Machine-learning estimates, not calculations

At the estimated HSE06 level, the N_O substitutional defect adjacent to Y on the In sublattice in bixbyite In2O3 (remark: shallow levels aren't counted) shows a transition level below conduction band (+1/0) of 0.88 eV.